These calculated values have been blurred a little, so none is exact

[approximate HSE06] ZB gallium arsenide, Be-for-Ga substitution paired with a Ga-on-As antisite: E_bind for Be_Ga′ + Ga_As• + h⁺ -> (Be_Ga-Ga_As)• (energy cost of separating the pair) = 0.83 eV
[approximate HSE06] InGaZnO4 (P2/m), interstitial F next to interstitial F, an ordered alloy (remark: F_i can rearrange into a lower defect): E_bind for Fermi level in the middle of the gap (energy cost of separating the pair) = 1.4 eV